Estimates, from a fitted model

# ML-estimated mean atomic volume [Å³]; ML-estimated formation enthalpy [eV atom⁻¹]
YC6N9 = 14.95 0.01
LiTeH6O6F = 9.11 -1.32
Co2Cu0.7Ni0.3S4 = 15.08 -0.51
In2P2H16C4S7N2 = 13.96 -0.27
CuAs2 = 18.39 -0.07
Zn2NaH3S2O8 [P-1] = 11.00 -1.51
Ba3Sr2Gd4TiO13 = 15.96 -3.45
CdY2Sb2 = 27.8 -0.95